Estimates, from a fitted model

Columns: ML-estimated bulk modulus K [GPa]; ML-estimated T_m [K]
Ca6Ga3N7 = 100 1600
LaN2 = 120 1700
NiAl2S4 = 52 1500
K2PdO3 = 54 1100
TeAs2 = 46 790
NaGaGe3O8 = 76 1400
Sr2CaZn2(BiO4)2 = 72 1400
Sn0.25Ca0.75Se = 51 1700